Surrogate-model predictions for real and hypothetical materials (not first-principles results).

We ran ML-HSEsol on Cd4TeS3 in P-43m and found that its energy of formation is -0.7 eV/atom. We ran ML-DFT-PBEsol on Y3MgCrC2 in I-4m2 and found that its phonon-limited resistivity at 300 K is 80 μΩ cm. We ran ML-r²SCAN+rVV10 on Cu2SiTeS2 in Imm2 and found that its bulk modulus is 79 GPa. When KScO2 in R-3m (at 300 kelvin) is calculated with ML-DFT-r2SCAN, the isotopically pure lattice thermal conductivity is 11 W/(m K). We ran ML-DFT-r2SCAN on BaOs(PSe4)2 in C2/m and found that its hole mass is 1.6 m_e. When Ta0.53La0.36Ca0.11O1.98 glass is calculated with ML-r²SCAN with HSE06's shift (remark: a learned potential made the glass; this method failed a lab check), the estimated Tauc gap is 5.1 eV. We ran ML-DFT-r2SCAN on Sb3Ag in contact with a-Al2O3, interfacial oxygen 7 nm⁻² (remark: a learned potential made the glass; this method failed a lab check) and found that its effective work function is 5.4 eV. We ran ML-r²SCAN with HSE06 band edges on a Ga-on-N antisite defect in CaGa2N2 in P-6m2 (optimal growth conditions for forming the defect) (remark: further charges may be stable) and found that its formation energy with Fermi level in mid gap is 4.3 eV. We ran ML-DFT-r2SCAN on MoN in P-6m2 and found that its mean linear thermal expansion at 300 K is 8 ppm/K. We ran ML-r²SCAN+rVV10 with HSE06 band edges on the Tl(0001)/MgF2(100) (rutile type) interface and found that its electron barrier is 1.6 eV. We ran ML-DFT-HSE06 on AlTi3O8 in P-4m2 and found that its shear modulus is 58 GPa. We ran ML-RPBE on the (110) surface of Hf3Sn2S2 in Cmmm and found that its adsorption energy of N by RPBE is -1.1 eV.